formula  symmetry  method  ionization potential (IP) [eV]
RbTlBr4(110) slab  No. 88  ML-r²SCAN+rVV10  7.04